Every entry in this file is a machine-learned estimate of what the listed functional would return, not a calculated or measured result. Some random noise has been added.

ML-estimated DFT-r2SCAN puts the interface segregation energy (referenced to the dopant inside the semiconductor, negative if the best interface site attracts it) for the a-HfSiO₄/Si(100) heterointerface hosting Ni at an interstitial site (remark: an idealized interface; a learned potential made the glass) at -0.2 eV.
Result for V₃Si (A15) on Ge(110) with the Ti_i defect at the interface (remark: an idealized interface), ML-estimated DFT-r2SCAN level, energy of segregation (dopant at the optimal interface site minus dopant in the semiconductor): -2.52 eV.
The ML-estimated DFT-r2SCAN value of the best-site segregation energy for the Sb-on-Ge substitution at the Hf₅Si₃/Ge(110) interface (remark: an idealized interface) is about -1.3 eV.
If you need the bulk-to-interface transfer energy (dopant energy at the best interface site minus that in the semiconductor) for the TiGe₂/Si(111) heterointerface hosting Al on a host lattice site (remark: an idealized interface), ML-estimated DFT-r2SCAN gives -1.25 eV.
In ML-estimated DFT-r2SCAN, the interfacial segregation energy associated with a single P atom replacing Si at the IrO₂/Si(110) interface (remark: an idealized interface) is about -0.7 eV.
Entry for an extra Ru atom between lattice sites sitting between the Cr₃Si film and the Si(100) surface (remark: an idealized interface): ML-estimated DFT-r2SCAN best-site segregation energy = -2.8 eV.
